# Machine-learning estimates for possibly hypothetical materials (not simulated directly)

* arsenene monolayer contacted by VTe2: ML-r²SCAN+rVV10 rigid work of separation 0.26 J m⁻²
* Hf32O9N27 in P31m, (2-1-11) surface: ML-r²SCAN hydrogen adsorption energy calculated with the r²SCAN functional -0.86 eV
* a-HfSiO4–Ba3Au interface, interfacial oxygen 7 nm⁻²: ML-r²SCAN (remark: a learned potential made the glass) unrelaxed work of adhesion 2.32 J m⁻²
* Pr2Al4CdPoO12 in P1, #1: ML-r²SCAN CBM effective mass 0.89 m_0
* HfZrAl6 in P4/mmm, #123: ML-r²SCAN shear modulus μ 92 GPa
* SrPt3Ge2 in P6/mmm, #191: ML-r²SCAN plasma energy ħω_p 5.53 eV
* LuOsPtSi2 in P4/nmm, #129, (101) face: ML-r²SCAN vacuum work function 3.86 eV
* BaHfxSn1−xO3 (x = 0.5)/LaScO3 interface on a (001) BiAl0.25Sc0.75O3 substrate: an ML model of a dielectric-dependent hybrid + SOC (remark: this method failed a lab check) conduction-band edge of the second layer above that of the first layer -0.04 eV
* Rb3Ga2(PO4)3 in Cmc2_1, #36: ML-r²SCAN (remark: without LO-TO splitting) highest Γ-point phonon frequency 1198 cm⁻¹
* Pt alloyed with La (T = 500 K): ML-r²SCAN ΔG_seg (bulk → GB) -1.42 eV
* CaTa3Si6N12 in Fd-3m, #227: ML-r²SCAN shear modulus μ 136 GPa
* Ge4Mo9W3N18 in P2_1/m, #11: ML-r²SCAN estimated E_gap 0.00 eV
* In0.375Al0.625As0.4375Sb0.5625/CdSe1−xTex (x = 0.8125) interface on a (110) AlSb substrate: ML-HSE06 + SOC (remark: this method failed a lab check) conduction-band edge of the second layer above that of the first layer -0.15 eV
* Ag3Ga3Br8 in C2/c, #15: ML-r²SCAN+rVV10 formation energy -0.61 eV/atom
* TiN/Si(111) contact, with segregated Ga: ML-r²SCAN with HSE06 band edges (remark: this method failed a lab check) n-type Schottky barrier 0.58 eV
* PrRhMn in P-62m, (11-21) surface: ML-r²SCAN surface energy per unit area 1.19 J m⁻²